Ag(001) on C-ended MoC(0001); ML-r2SCAN+rVV10 (remark: this method failed a lab check); work of adhesion (at most twice the metal's surface energy) 2.6 J/m²
Mo(110) on ThO2(111); ML-r2SCAN+rVV10 (remark: this method failed a lab check); work of adhesion (at most twice the metal's surface energy) 1.6 J/m²